Approximate values from a learned model:

[ML-r2SCAN+rVV10 with HSE06 band edges] P21/m HfS3(001) on R-3m CdCl2(0001): conduction band offset ΔEc (positive if lower in the substrate) = -0.60 eV
[ML-r2SCAN+rVV10 with HSE06 band edges] cubic SrZrO3(110)/rhombohedral SrCN2(01-12): conduction band offset ΔEc (positive if lower in the substrate) = -0.29 eV
[ML-r2SCAN+rVV10 with HSE06 band edges] cubic KMgF3(100)/α-Zn2SiO4(21-31): conduction band offset ΔEc (positive if lower in the substrate) = 2.85 eV
[ML-r2SCAN+rVV10 with HSE06 band edges] Fdd2 PdF4(110) on C2/c Nb2O5(100): conduction band offset ΔEc (positive if lower in the substrate) = -1.76 eV